Machine-learning estimates, not calculations

Task: estimate the surrogate HSE06 result for substitutional tin on the gallium sublattice next to interstitial copper in wurtzite GaN (remark: shallow levels aren't counted).
Answer: +2/0 ionization level above the VBM 2.52 eV

Q: What does ML-predicted HSE06 give for a complex of tin replacing a carbon atom and the silicon vacancy in 4H-SiC (P63mc) (remark: shallow levels aren't counted)?
A: The +1/0 level, VBM-referenced is 0.85 eV.

Q: What does estimated HSE06 give for C on the Hf site paired with interstitial Cu in monoclinic HfO2 (remark: shallow levels aren't counted)?
A: The ε(+4/+3) referenced to the valence band edge is 0.1 eV.

Q: What does estimated HSE06 give for substitutional Lu on the Si site directly beside substitutional Nb on the Si site in α-quartz SiO2 (remark: shallow levels aren't counted)?
A: The 0/-1 level relative to the VBM is 5.52 eV.

Q: What does ML-HSE06 give for a single Li interstitial adjacent to In occupying one Zr site in Hf0.5Zr0.5O2 in hafnia's polar orthorhombic form, with Hf and Zr in alternate (001) planes (remark: shallow levels aren't counted)?
A: The location of ε(+1/0) above the valence band edge is 0.49 eV.

Task: estimate the ML-predicted HSE06 result for a complex of Ga on the Zr site and interstitial O in baddeleyite (ZrO2) (remark: shallow levels aren't counted).
Answer: transition level for 0/-1 relative to the VBM 1.46 eV